According to ML-r2SCAN+rVV10, BaNb4O6 (100) [P4/mmm] on InGaN2 (010) [Pmc2_1] [wurtzite (10-10)] (remark: this method failed a lab check) has an ideal work of separation of 2.5 J m⁻². According to ML-r²SCAN, Zn5Y7(111) surface (P4/mmm, #123) has a surface energy σ of 1.2 J m⁻². At the ML-r²SCAN level, Ba2AgGa3 (Cm, #8) shows an enthalpy of formation of -0.4 eV/atom. According to ML-r²SCAN, a single ruthenium impurity atom in Mn (P6/mmm, #191) has an E_sol relative to the pure solute element of -0.5 eV. At the ML-r2SCAN+rVV10 level, Ti3AlN (110) [Pm-3m] on Cu2SiS3 (010) [Cc], fit 2 (remark: this method failed a lab check) shows an ideal work of separation of 3.3 J m⁻². According to ML-r2SCAN+rVV10 with HSE06 band edges, CaTiO3 (001) covered by CuZn (110) has a Schottky barrier to the conduction band of 0.3 eV. At the ML-r2SCAN+rVV10 level, C14H9Br2S (P-1) shows an average electron effective mass of 4 mₑ. At the ML-r²SCAN level, a crystalline AlCr/amorphous ZrO2 stack (remark: a learned potential made the glass) shows an unrelaxed work of separation of 2.7 J m⁻². At the ML-r²SCAN level, Sc2Te (I4/mmm, #139) shows a bulk elastic modulus of 73 GPa. At the ML-HSE level, LiY(CN2)2 (P2_1/m, #11) shows a high-frequency dielectric constant of 3.6. According to ML-r²SCAN, RbKCl2F2 (I4mm, #107) (temperature: 300) has a κ_L (avg., isotopically pure, 300 K, r2SCAN-BTE) of 0.9 W/m·K. According to ML-r²SCAN, GaVO4 (Cmcm, #63) has a high-frequency dielectric constant of 4.1.